Sr2TiSnO6 (space group R3) | ML-r²SCAN | highest electromechanical coupling constant K² (thickness mode) 10.8 %